Compound; Symmetry; Functional; Result
La6SnAs3Rh7O6; P-1; ML-r2SCAN; 550 nm reflectance 40.4 %
monoclinic BiMo₃O₁₇ScV₂; Cc; ML-r2SCAN; infrared intensity IIR of the strongest IR-active phonon 5174 km/mol